Approximate values: calculated results with some random noise added.

With exchange and correlation described by approximate r2SCAN meta-GGA, the energy of segregation from the germanium interior to the interface for Ge on (111) Si with Se substitution for either Ge or Si at the interface (at a coverage of 1.95 × 10¹⁴ atoms cm⁻²) is about -0.17 eV.
In this work, the (-1/-2) CTL above the VBM for an aluminum-on-boron substitution complexed with a vacant boron site in h-boron nitride (remark: Al_B–v_B(-2) has rearranged away from the named sites) at the approximate PBE0 level is about 3.5 eV.
For diffusion of interstitial germanium in 4H-silicon carbide (+2 charge state), the Em (3D, upper bound) expected from approximate r2SCAN meta-GGA is 2.63 eV.
The approximate r2SCAN meta-GGA prediction for the GB segregation free energy of the Te impurity in Al at T = 450 K is -1.21 eV.
For the Co Σ19(331) GB with B substituting for Co at the open site, approximate r2SCAN meta-GGA gives the average segregation energy per defect as about -1.15 eV.
Note that the approximate HSE06 hybrid DFT binding energy Eb (neutral defects, isolated defects minus complex) for an aluminum-on-silicon substitution complexed with a fluorine-on-carbon substitution in 4H-silicon carbide (P6_3mc) is 4.39 eV.
The value we adopt for the approximate r2SCAN meta-GGA diffusion activation energy Q of diffusion of molybdenum-site magnesium via molybdenum vacancies in bcc molybdenum is about 4.51 eV.
As for a nitrogen-on-oxygen substitution complexed with a titanium-on-gallium substitution in beta-gallium(III) oxide (C2/m), the binding energy Eb (N_O^{•} + Ti_Ga^{•} ⇌ (N_O-Ti_Ga)^{••}, isolated defects minus complex) with approximate r2SCAN meta-GGA comes out at about -0.25 eV.
Entry for Lu2SiO5 (10-1) [C2/c] covered by YInO3 (10-10) [P6_3cm]: approximate r2SCAN+rVV10 with HSE06 band edges electron barrier from Lu2SiO5 into YInO3 = -2.5 eV.
As for an aluminum-on-silicon substitution complexed with oxygen on the nitrogen site in sinoite (disilicon dinitride oxide), the binding energy Eb (neutral defects, isolated defects minus complex) with approximate HSE06 hybrid DFT comes out at about 5.2 eV.
In the approximate r2SCAN meta-GGA description of diffusion of silicon-site bismuth via silicon vacancies in 3C-silicon carbide (-1 charge state, unpaired electrons: 2) (remark: The final single points moved r2SCAN's barrier by +0.19 eV, so it depends on the k-points, or on which electronic state a run finds; At the lowest form or the saddle a carrier is only weakly bound, and spreads over much of the supercell; In HSE06 the form with 0 unpaired electrons is 0.09 eV lower, and its own barrier is 4.93 eV), the Em (3D) is about 4.02 eV.
Within approximate PBE0, the (+2/+1) CTL above the VBM for a tin-on-indium substitution complexed with a tungsten-on-indium substitution in IGZO (P2/m, modeled as an ordered alloy) (remark: at or just beyond a band edge in HSE06) comes to about 3.82 eV.
Our approximate r2SCAN (VASP, relaxed) estimate of the change in electron Schottky barrier height for sample 1 of the Ge/amorphous Ti0.50Ge0.50 junction with Ge replaced by B at site 4 of the film (neighbour shell of 6 Ti and 2 Ge) is -0.12 eV.
The approximate PBE0 value of the (+2/+1) CTL above the VBM for Si on Hf's site next to a vacancy of Hf in HfSiO4 (I41/amd) (remark: the host may rearrange around Si_Hf–v_Hf(+2); the host may rearrange around Si_Hf–v_Hf(+1)) is about 0.88 eV.
With the approximate r2SCAN with HSE06 band edges functional, the hole Schottky barrier for In on diamond(110) (remark: this method failed its lab check) works out to about 1.11 eV.
As for Ca on Al's site next to Ca on Al's site in alpha-Al2O3 (R-3c), the (-1/-2) CTL above the VBM with approximate HSE06 hybrid DFT comes out at 1.7 eV.
The approximate HSE06 hybrid DFT data give the binding energy Eb (neutral defects, isolated defects minus complex) for C on Si's site next to C on Si's site in diamond cubic Si (Fd-3m) as -1.38 eV.
